Estimates, from a fitted model

Subject: Ni₄Sb₅.₀₇Sn₆.₉₃ ML-estimated rigidity
Hi, the value is 39.3 GPa.
Mg₃As₁.₉₉Te₀.₀₁'s room-temperature ML-estimated shear modulus is 26.0 gigapascals.